Pr2TiO5 (Pnma) was studied in ML-r²SCAN, where its highest zone-centre LO frequency equals 872 cm^-1.
Cs2CrF6 (Fm-3m) was studied in ML-r2SCAN+U, where its highest zone-centre LO frequency equals 656 cm^-1.
Within ML-r2SCAN+rVV10, NaLaSe2 (R-3m) is found to have a highest zone-centre LO frequency of 217 cm^-1.
Within ML-r2SCAN+rVV10, Tm2Cu7AtI12 (P1) is found to have a highest zone-centre LO frequency of 178 cm^-1.
Zr2RhPtCuSn2 (R3m) was studied in ML-r²SCAN, where its highest zone-centre LO frequency equals 223 cm^-1.
Within ML-r2SCAN+rVV10, AgMgGaS3 (Cm) is found to have a highest zone-centre LO frequency of 431 cm^-1.
CaMn3Si2SnO10 (P1) was studied in ML-r2SCAN+U, where its highest zone-centre LO frequency equals 1004 cm^-1.
K2NaAuCl6 (I4/mmm) was studied in ML-r2SCAN+rVV10, where its highest zone-centre LO frequency equals 361 cm^-1.
MgScAlHfO6 (R3) was studied in ML-r²SCAN, where its highest zone-centre LO frequency equals 769 cm^-1.
Rb2Na3P3O10 (C2/c) was studied in ML-r²SCAN, where its highest zone-centre LO frequency equals 1217 cm^-1.
Within ML-r²SCAN, In5Se5Cl (Pmn2_1) is found to have a highest zone-centre LO frequency of 235 cm^-1.
Al8Cd7HgAs8Se8 (R3m) was studied in ML-r²SCAN, where its highest zone-centre LO frequency equals 395 cm^-1.
Within ML-r2SCAN+rVV10, Ca3SnSe4 (P4/mmm) is found to have a highest zone-centre LO frequency of 243 cm^-1.
Ga2MgO5 (C2/c) was studied in ML-r2SCAN+U, where its highest zone-centre LO frequency equals 887 cm^-1.
CdF2 (Pbcn) was studied in ML-r²SCAN, where its highest zone-centre LO frequency equals 452 cm^-1.
Mg2SnSeS2 (Pnma) was studied in ML-r²SCAN, where its highest zone-centre LO frequency equals 373 cm^-1.